Surrogate-model predictions

ML-r²SCAN+rVV10 predicts that the L12 NbRh₃(100)/monoclinic CoGe(001) interface has an interfacial work of separation of 4.48 J/m^2.
ML-r²SCAN+rVV10 gives the tetragonal Ba₃SiO₅(001)/monoclinic TaON(100) interface an interfacial work of separation of 1.59 J/m^2.
ML-r²SCAN+rVV10 gives the monoclinic SrNb₂O₆(010)/cubic SrN₂O₆(110) interface an interfacial work of separation of 0.77 J/m^2.
ML-r²SCAN+rVV10 predicts that the tetragonal LaCuOSe(102)/tetragonal BiOI(001) interface has an interfacial work of separation of 0.46 J/m^2.
ML-r²SCAN+rVV10 predicts that the cubic PtAl(110)/orthorhombic NiSi(001) interface has an interfacial work of separation of 3.33 J/m^2.
ML-r²SCAN+rVV10 predicts that the orthorhombic Pd₂B(101)/tetragonal Ti₂N(110) interface has an interfacial work of separation of 4.41 J/m^2.
ML-r²SCAN+rVV10 predicts that the SiO₂(001) [I4̄2d]/pyrochlore Gd₂Ti₂O₇(100) interface has an interfacial work of separation of 2.06 J/m^2.
ML-r²SCAN+rVV10 predicts that the monoclinic Ga₂Se₃(010)/monoclinic Cu₂GeSe₃(010) interface has an interfacial work of separation of 1.03 J/m^2.
ML-r²SCAN+rVV10 gives the tetragonal TaMoN(001)/tetragonal AuI(001) interface (remark: this method failed a lab check: work of separation) an interfacial work of separation of 0.65 J/m^2.
ML-r²SCAN+rVV10 gives Pm-3m LaSn3(100) on Fm-3m K2PtCl6(110) (remark: this method failed a lab check: work of separation) an interfacial work of separation of 1.64 J/m^2.
ML-r²SCAN+rVV10 predicts that the bcc W(111)/orthorhombic Ag₃AsS₄(010) interface (remark: this method failed a lab check: work of separation) has an interfacial work of separation of 3.12 J/m^2.
ML-r²SCAN+rVV10 predicts that the hexagonal Co(0001)/rock-salt LiI(100) interface (remark: this method failed a lab check: work of separation) has an interfacial work of separation of 0.6 J/m^2.
ML-r²SCAN+rVV10 predicts that the tetragonal Mo₂B(001)/cubic ZnS(100) interface (remark: this method failed a lab check: work of separation) has an interfacial work of separation of 2.81 J/m^2.
ML-r²SCAN+rVV10 predicts that the tetragonal Nb₅Se₄(100)/hexagonal BaAg₅(112̄1) interface has an interfacial work of separation of 0.9 J/m^2.
ML-r²SCAN+rVV10 gives the body-centered tetragonal In(101)/rhombohedral RbSmO₂(101̄1) interface (remark: this method failed a lab check: work of separation) an interfacial work of separation of 0.44 J/m^2.
ML-r²SCAN+rVV10 gives F-43m NiMnSb(111) on P42/mnm ZnF2(110) (remark: this method failed a lab check: work of separation) an interfacial work of separation of 1.47 J/m^2.
ML-r²SCAN+rVV10 predicts that R-3m KSmS2(0001) on P-3m1 SrZn2P2(0001) has an interfacial work of separation of 0.34 J/m^2.
ML-r²SCAN+rVV10 predicts that CuAu(101) in contact with Sr-terminated SrVO₃(001) (remark: this method has passed no lab check, and failed one on pairs that react) has an interfacial work of separation of 1.16 J/m^2.
ML-r²SCAN+rVV10 predicts that Pnma IrSi(101) on Pnma MoGe2(001) has an interfacial work of separation of 3.17 J/m^2.
ML-r²SCAN+rVV10 predicts that the orthorhombic Y₃TaO₇(100)/tetragonal ZnSnAs₂(110) interface has an interfacial work of separation of 0.71 J/m^2.
ML-r²SCAN+rVV10 gives the rhombohedral LiRhO₂(101̄4)/tetragonal AgInS₂(110) interface an interfacial work of separation of 1.24 J/m^2.
ML-r²SCAN+rVV10 gives the cubic Fe(110)/tetragonal YSi₂(001) interface an interfacial work of separation of 3.48 J/m^2.
ML-r²SCAN+rVV10 predicts that the cubic SrZrO₃(110)/hexagonal AlN(101̄0) interface has an interfacial work of separation of 2.15 J/m^2.
ML-r²SCAN+rVV10 gives the bcc W(110)/cubic Ba₂MgWO₆(111) interface (remark: this method failed a lab check: work of separation) an interfacial work of separation of 1.36 J/m^2.